crystal, symmetry, system, theory, remark, result
trigonal Cr1 Ir1 O6 Pr1, P-31c, -, ML-r2SCAN+U, -, largest phonon band gap 68 1/cm
cubic Mn1 Pt1 Ti6, Pm-3, -, ML-DFT (r2SCAN), -, dielectric loss factor ε″ at 633 nm wavelength 25
monoclinic Be1 Ga7 S4 Te12, P21/c, -, ML-DFT (r2SCAN), -, r2SCAN band gap without spin-orbit coupling 0.5 eV
triclinic Be10 Cl4 Ga1 H6 N1 Se2, P-1, -, ML-r2SCAN+rVV10 shifted to the HSE06 gap, -, absorption threshold for vertical transitions at α = 10 μm⁻¹ 4.4 eV
tetragonal Fe4 Hf1 Ti5, P4/mmm, -, ML-DFT (r2SCAN), -, "ε″ (interband, 2 eV) 32"
monoclinic B1 Ge1 O5 Sc1, P21/c, -, ML-DFT (r2SCAN), -, vibrational free energy at 1000 K -122 meV/atom
Sr2YSc3F16, Cm, (100) surface, ML-DFT (r2SCAN), -, estimated surface band gap 6.5 eV
GeP2S6, R3, at 300 K, ML-r2SCAN+rVV10, -, c-axis lattice thermal conductivity 2.1 W/(m·K)
HoPuO4Br, C2/m, -, ML-DFT (r2SCAN), -, θD (from mean phonon frequency) 548 K
orthorhombic Au6 Cu1 Ni1, Amm2, -, ML-DFT (r2SCAN), -, "ε″ (interband, 1.5 eV) 19"
tetragonal Ag1 La1 Pd2, P4/mmm, -, ML-DFT (r2SCAN), -, σ_abs/V for a small spherical nanoparticle in water at λ = 700–1350 nm 5.7 μm²/μm³
CdZnSe2, I-42d, "interstitial H, in the growth that favours it most", ML-r2SCAN+rVV10 with HSE06 band edges, further charges may be stable, defect formation energy of the -1 charge state for EF at the valence band edge 3.8 eV
tetragonal O4 V1 Zr1, I41md, -, ML-r2SCAN+U, -, minimal lattice thermal conductivity (k_min) 1.9 W/(m·K)
Ca3Ce2ThN6, C2/m, -, ML-r2SCAN with spin–orbit coupling, -, linear-in-k valence-band spin-splitting parameter 0.000 eV Å
trigonal Al1 Ir1 O6 Y1, P-31c, -, ML-DFT (r2SCAN), -, vibrational free energy at 100 K 73 meV/atom
monoclinic Cl2 Se2 U1, C2/m, -, ML-r2SCAN+rVV10 shifted to the HSE06 gap, -, absorption threshold for vertical transitions at α = 1 μm⁻¹ 2.0 eV
tetragonal Bi1 Cu2 O4 Rb1, P4122, "neutral missing Cu atom (v_Cu), Cu-rich", ML-DFT (r2SCAN), -, unrelaxed formation energy E_f 3.4 eV
orthorhombic potassium perrhenate, Pnma, -, ML-DFT (r2SCAN), -, ionic dielectric constant 2.9
orthorhombic As1 Ba1 K1 O4, Pnma, evaluated at temperature T = 300 K, ML-DFT (r2SCAN), -, median lifetime of heat-carrying phonons 3.1 ps
trigonal Cu2 Ni2 Sb4 Sr3, P-3m1, -, ML-DFT (r2SCAN), -, smallest principal value of unscreened ħω_p 0.3 eV
C28O28CdI2N8, P-1, -, ML-r2SCAN+rVV10, -, minimal lattice thermal conductivity (k_min) 0.67 W/(m·K)
K3Sr2PaSe6, C2/m, -, ML-r2SCAN+rVV10, -, n-type DOS effective mass 26 mₑ
orthorhombic Cd17 Ge2 Te17, Pmm2, -, ML-r2SCAN+rVV10 shifted to the HSE06 gap, -, 589 nm birefringence 0.14
Sc7Cr2Te2, Imm2, -, ML-DFT (r2SCAN), -, degree of transport spin polarisation 7 %